Predictions of a model fitted to DFT (not simulated directly).

According to ML-DFT-r2SCAN, a (001)-oriented AlNbPt<sub>2</sub> surface (I4/mmm, tetragonal) has an E<sub>ads</sub> of OH (r2SCAN) of -1.2 eV.
At the ML model of the study of adsorption in HSE06 (starting from r²SCAN+rVV10's structures) level, a (010)-oriented Mn<sub>4</sub>O<sub>8</sub>Tl surface (C2/m, monoclinic) shows an energy of oxygen adsorption with the Heyd–Scuseria–Ernzerhof (HSE06) functional of 2.9 eV.
At the ML-RPBE level, a (10-10)-oriented cadmium(II) oxide surface (P6<sub>3</sub>mc, hexagonal) shows a DFT-RPBE CO adsorption energy of -0.4 eV.
At the ML-RPBE level, a (101)-oriented AlRh<sub>2</sub>Zr<sub>2</sub> surface (Immm, orthorhombic) shows a DFT-RPBE CO adsorption energy of -1.7 eV.
At the ML-RPBE level, a (102)-oriented As<sub>2</sub>CoIrSe<sub>2</sub> surface (P2<sub>1</sub>, monoclinic) shows an E<sub>ads</sub>(H) from RPBE of -0.4 eV.
According to ML-RPBE, a (111)-oriented CePt<sub>3</sub>Sn surface (P4mm, tetragonal) has a DFT-RPBE CO adsorption energy of -1.0 eV.
According to an ML model of the study of adsorption in HSE06+D4 (starting from r²SCAN's structures), the (31-1) surface of Sb7Te16As (C2/m) has a HSE06+D4 adsorption energy of oxygen of 1.5 eV.
According to ML-DFT-r2SCAN, a (001)-oriented GaNaSi surface (P4/nmm, tetragonal) has an E<sub>ad</sub> of O using r²SCAN of -0.4 eV.
At the ML-RPBE level, a (001)-oriented Ge<sub>2</sub>Ru<sub>2</sub>Sm surface (I4/mmm, tetragonal) shows a DFT-RPBE CO adsorption energy of -0.7 eV.
According to ML-DFT-r2SCAN, a (100)-oriented FeTaTi surface (C2/m, monoclinic) has an E<sub>ad</sub> of O using r²SCAN of -3.0 eV.
According to an ML model of the study of adsorption in HSE06 (starting from r²SCAN's structures), a (111)-oriented CaMg<sub>2</sub>Pd<sub>9</sub> surface (P4/mmm, tetragonal) has an energy of hydrogen adsorption with the Heyd–Scuseria–Ernzerhof (HSE06) functional of -0.8 eV.
At the ML-RPBE level, the (221) surface of Ni6InAl5 (P4/mmm) shows an E<sub>ads</sub>(H) from RPBE of -0.3 eV.
According to ML-RPBE, a (80-1)-oriented HgMo<sub>3</sub>Se<sub>6</sub> surface (C2/m, monoclinic) has an E<sub>ads</sub>(H) from RPBE of 0.2 eV.
According to ML-RPBE, a (11-20)-oriented Ag<sub>3</sub>In<sub>5</sub>La<sub>4</sub>Pd<sub>3</sub>Rh surface (P3m1, trigonal) has an E<sub>ads</sub>(O) from RPBE of -1.4 eV.
According to an ML model of the study of adsorption in HSE06+D4 (starting from r²SCAN's structures), a (110)-oriented CuIrNiRu surface (F-43m, cubic) has a CO adsorption energy (HSE06+D4) of -2.5 eV.
At the ML-RPBE level, a (01-18)-oriented Cr<sub>12</sub>Ga<sub>2</sub>La<sub>7</sub>Si<sub>14</sub>Sr surface (R-3m, rhombohedral) shows an E<sub>ads</sub>(H) from RPBE of -0.6 eV.
According to ML-DFT-r2SCAN, a (10-12)-oriented Pd<sub>2</sub>SiTi surface (P6<sub>3</sub>/mmc, hexagonal) has an E<sub>ad</sub> of F using r²SCAN of -2.1 eV.
According to ML-DFT-r2SCAN, a (001)-oriented Al<sub>7</sub>La<sub>2</sub>Ni surface (I4<sub>1</sub>md, tetragonal) has an E<sub>ad</sub> of H using r²SCAN of -0.6 eV.
According to ML-DFT-r2SCAN, a (211)-oriented ordered SrHg<sub>0.5</sub>Cd<sub>0.5</sub> surface (Fm-3m, cubic) has an E<sub>ad</sub> of H using r²SCAN of -0.4 eV.
At the ML-BEEF-vdW, on RPBE's structures level, the (11-1) surface of Ag3Zn4CrO8 (C2/m) shows a H adsorption energy (BEEF-vdW) of -1.0 eV.
According to ML-RPBE, a (111)-oriented Ag<sub>2</sub>B<sub>6</sub>La<sub>20</sub>Mo surface (Fm-3m, cubic) has a DFT-RPBE CO adsorption energy of -2.3 eV.
According to ML-RPBE, a (10-14)-oriented GeLu<sub>2</sub>Se surface (R-3m, rhombohedral) has an E<sub>ads</sub>(H) from RPBE of 0.2 eV.
At the ML-RPBE level, a (11-20)-oriented Al<sub>5</sub>AuCo<sub>4</sub> surface (P-31m, trigonal) shows an E<sub>ads</sub>(C) from RPBE of 2.1 eV.
According to ML-BEEF-vdW, on RPBE's structures, a (100)-oriented MnSi<sub>2</sub>W<sub>4</sub> surface (P2<sub>1</sub>/m, monoclinic) has a H adsorption energy (BEEF-vdW) of -0.6 eV.
According to ML-RPBE, a (131)-oriented Al<sub>3</sub>ZnZr<sub>2</sub> surface (Cmmm, orthorhombic) has an E<sub>ads</sub>(N) from RPBE of -1.7 eV.
At the ML-RPBE level, a (51-1)-oriented AsPd<sub>8</sub>Zn<sub>2</sub> surface (C2/m, monoclinic) shows an E<sub>ads</sub>(H) from RPBE of -0.3 eV.
According to an ML model of the study of adsorption in HSE06+D4 (starting from r²SCAN's structures), a (100)-oriented O<sub>4</sub>PdSc<sub>2</sub> surface (P4/ncc, tetragonal) has a HSE06+D4 adsorption energy of hydrogen of -0.6 eV.
According to ML-RPBE, a (10-10)-oriented Po<sub>2</sub>Zr surface (P6<sub>3</sub>, hexagonal) has an E<sub>ads</sub>(H) from RPBE of 0.1 eV.
According to an ML model of the study of adsorption in HSE06+D4 (starting from r²SCAN's structures), a (10-11)-oriented CeK<sub>2</sub>O<sub>12</sub>Te<sub>3</sub> surface (R-3m, rhombohedral) has a HSE06+D4 adsorption energy of hydrogen of -2.0 eV.
According to an ML model of the study of adsorption in HSE06+D4 (starting from r²SCAN's structures), a (010)-oriented lutetium orthotantalate surface (P2/c, monoclinic) has an OH adsorption energy (HSE06+D4) of 2.2 eV.
At the ML-RPBE level, a (001)-oriented Cu<sub>4</sub>Ge<sub>4</sub>Y<sub>3</sub> surface (Immm, orthorhombic) shows an E<sub>ads</sub>(H) from RPBE of -0.4 eV.
At the ML-RPBE level, a (10-10)-oriented Sb<sub>3</sub>TeTi<sub>4</sub> surface (P6<sub>3</sub>/mmc, hexagonal) shows an E<sub>ads</sub>(H) from RPBE of -0.7 eV.